Hf₃Al/Al₂O₃ interface; ML-DFT (r2SCAN) (remark: a learned potential made the glass; this method failed a lab check); effective workfunction Φ_eff: 3.67 eV
non-crystalline Si₀.₇₆Ta₀.₂₄O₁.₅₄₂N₀.₃₈₅; ML-hybrid DFT (HSE06) (remark: a learned potential made the glass); predicted band gap (tail states included): 3.57 eV
N₁₆Ni₇Zn (space group R-3, rhombohedral); ML-hybrid DFT (HSE06); predicted band gap E_g: 0.00 eV
InSiTe₃ (space group C2/m, monoclinic), nitrogen-on-tellurium substitution; ML-hybrid DFT (HSE06) (remark: further charges may be stable); ε(+/0) − E_v: 0.18 eV